# Predictions of a model fitted to DFT for materials that may not exist

ML-HSE06 + SOC run on junction between AlAsSb (Sb content 12.5%) and AlGaAs (Al content 37.5%), strained to GaAs (001) (remark: this method failed a lab check) finished: hole barrier from the first layer into the second = -0.07 eV
ML-r²SCAN with HSE06's shift run on amorphous Mo49P45K6 oxide (remark: a learned potential made the glass; this method failed a lab check) finished: estimated Tauc gap = 3.96 eV